Source of all values: a machine-learned model estimating the named method's output, not calculations or measurements. Some random noise has been added.

Property: complex binding energy for neutral pair from neutral constituents (positive if bound); system: a vacancy of O next to Ca on In's site in InGaZnO4 (P2/m, an ordered alloy); surrogate HSE06 hybrid DFT value: 2.54 eV.
For an extra Fe atom between lattice sites at an interface site in the Co (hcp)/Ge(110) stack (remark: an idealized interface), the surrogate r2SCAN meta-GGA segregation energy per dopant atom is -3.1 eV.
If surrogate r2SCAN+rVV10 is used for the Pt(001)-on-NaTaO3(120) (orthorhombic perovskite structure) interface carrying Si at a coverage of 0.55 ML (remark: this method failed a lab check: a work of adhesion's change between two substrates), the resulting work of adhesion (energy per area to part the interface into relaxed surfaces, leaving the impurity where the energy is lower) is 1.6 J/m2.
The surrogate HSE06 hybrid DFT number for the interstitial trapping energy (energy before capture minus energy after, neutral charge states throughout) of a monovacancy with four Ga substituted in its first shell in diamond cubic Si (Fd-3m) with interstitial Co attached is 1.9 eV.
The surrogate r2SCAN meta-GGA functional places the interfacial work of separation (both surfaces relaxed, impurity retained by the one that binds it more strongly) for N-ended TaN(10-12) (tungsten carbide structure) covered first with a sheet density of 1.1e15 P atoms per cm² and then with W(110) (remark: not checked against measurements) at 1.38 J/m2.
At the surrogate r2SCAN meta-GGA level, the bulk-to-interface transfer energy (dopant energy at the best interface site minus that in the semiconductor) for Cr at an interstitial site at the interface between Ca5Ge3 and Si(110) (remark: an idealized interface) is about -1.1 eV.
In the case of an interface holding 10.9 atoms/nm² of Cl between Pd(001) and Pd-ended PdCoO2(0001) (delafossite structure) (remark: this method has passed no lab check, and failed one on pairs that react), the relaxed interfacial work of separation from surrogate r2SCAN+rVV10 is about 2.1 J/m2.
The surrogate r2SCAN meta-GGA functional places the relaxed interfacial work of separation for the Pt(111)/ZrO2(001) (baddeleyite structure) stack with 2.8 atoms/nm² of F between the layers (remark: not checked against measurements) at about 1.4 J/m2.
Using surrogate r2SCAN meta-GGA, we find that the relaxed separation work for the interface between Rh(111) and Ga2O3(100) (β-gallia structure) containing N at 0.50 monolayer coverage (remark: not checked against measurements) is about 0.16 J/m2.
Estimated segregation energy (negative when the best interface site is more stable than a site inside the semiconductor) for the Te-on-Si substitution at the interface between TiOs and Si(111) (remark: an idealized interface) (surrogate r2SCAN meta-GGA): about -2.0 eV.
This section concerns the Nb4N5/Si(100) heterointerface hosting a single Cl interstitial (remark: an idealized interface), whose dopant segregation energy (best interface site relative to the semiconductor interior, negative if the interface is preferred) in surrogate r2SCAN meta-GGA is about -4.0 eV.
The predicted film-substrate work of separation (including relaxation, with the impurity remaining on the surface where it is more stable) for the interface between Sn(100) and LiTaO3(10-10) (lithium niobate structure) containing O impurities at 5.7e14 cm⁻² (remark: not checked against measurements), using surrogate r2SCAN meta-GGA, is about 0.4 J/m2.
